formula, symmetry, functional, solar-weighted absorptance of an optically thick sample [%]
La8SiTe3S3, "R-3m, #166", ML-r²SCAN+rVV10, 56.2
ZnGa4Bi2, "Cmmm, #65", ML-r²SCAN+rVV10, 15.4
Ir7Te, "Fm-3m, #225", ML-r²SCAN, 28.7
Sc5Pt6Sn, "Immm, #71", ML-r²SCAN, 36.9
S2AlGe, "P4/mmm, #123", ML-r²SCAN, 49.0
Sc3In2Ga6NiSn9, "R-3m, #166", ML-r²SCAN, 28.8
LaAgB, "Cmcm, #63", ML-r²SCAN, 44.7
Ca4CuZr3, "Pmm2, #25", ML-r²SCAN, 40.9